Br on S's site in SrS3 (space group P-421m) was studied in ML-hybrid DFT (HSE06) (remark: further charges may be stable), where its transition level above valence band (+1/0) equals 0.83 eV. Within ML-hybrid DFT (HSE06), the Ge_{Ga} defect in cubic ordered Ga₀.₂₅Al₀.₇₅P (space group P4̄3m, No. 215) (remark: further charges may be stable) is found to have a transition level above valence band (+1/0) of 2.21 eV. The N_{As} defect in rhombohedral K₃Ag₃As₂ (space group R3̄m, No. 166) was studied in ML-r²SCAN+rVV10 with HSE06 band edges (remark: further charges may be stable), where its transition level above valence band (+1/0) equals 0.15 eV. The Yᵢ defect in monoclinic YBS₃O₁₂ (space group C2/c, No. 15) was studied in ML-hybrid DFT (HSE06) (remark: further charges may be stable), where its transition level above valence band (+1/0) equals 4.94 eV. Within ML-r²SCAN with HSE06 band edges, interstitial O in Ba2Sn3O8 (space group C2/m) (remark: further charges may be stable) is found to have a transition level above valence band (+1/0) of 1.12 eV. Within ML-r²SCAN with HSE06 band edges, the Hᵢ defect in rhombohedral aluminium trifluoride (space group R3̄c, No. 167) (remark: further charges may be stable) is found to have a transition level above valence band (+1/0) of 6.89 eV. Within ML-DD-RSH-CAM, Sm on Ca's site in Ca2Sb2O7 (space group Imma) (remark: further charges may be stable; 4f levels left out) is found to have a transition level above valence band (+1/0) of 5.30 eV. The Sm_{Na} defect in rhombohedral sodium metaborate (space group R3̄m, No. 166) was studied in ML-hybrid DFT (HSE06) (remark: further charges may be stable; 4f levels left out), where its transition level above valence band (+1/0) equals 5.30 eV. Within ML-r²SCAN+rVV10 with HSE06 band edges, the Caᵢ defect in orthorhombic CaZnSe₂ (space group Pmn2₁, No. 31) (remark: further charges may be stable) is found to have a transition level above valence band (+1/0) of 2.49 eV. Within ML-r²SCAN with HSE06 band edges, Sb on Se's site in Ga2Se3 (space group Cc) (remark: further charges may be stable) is found to have a transition level above valence band (+1/0) of 0.51 eV. Within ML-DD-RSH-CAM, interstitial H in MgTiO3 (space group R-3) (remark: further charges may be stable) is found to have a transition level above valence band (+1/0) of 4.92 eV. The Fe_{Au} defect in orthorhombic AuInSe₂ (space group Pna2₁, No. 33) was studied in ML-DD-RSH-CAM (remark: further charges may be stable), where its transition level above valence band (+1/0) equals 1.36 eV. Within ML-DD-RSH-CAM, the Mo_{As} defect in tetragonal InAsS₄ (space group I4̄, No. 82) (remark: further charges may be stable) is found to have a transition level above valence band (+1/0) of 1.43 eV. The Co_{Sn} defect in stannite-type copper zinc tin sulphide was studied in ML-r²SCAN with HSE06 band edges (remark: further charges may be stable), where its transition level above valence band (+1/0) equals 0.27 eV. The Al_{Si} defect in monoclinic BaSi₇N₁₀ (space group Pc, No. 7) was studied in ML-r²SCAN with HSE06 band edges (remark: further charges may be stable), where its transition level above valence band (+1/0) equals 0.38 eV. Within ML-hybrid DFT (HSE06), O vacancy in Cs2I4O11 (space group P21/c) (remark: further charges may be stable) is found to have a transition level above valence band (+1/0) of 1.87 eV.